At the ML-DFT (r2SCAN) level, CdAl2O4 (cadmium aluminum oxide) [P4122] shows an IIR of the strongest band of 1048 km/mol.
According to ML-DFT (r2SCAN), C6H19N4O7P [P21] has an IIR of the strongest band of 3233 km/mol.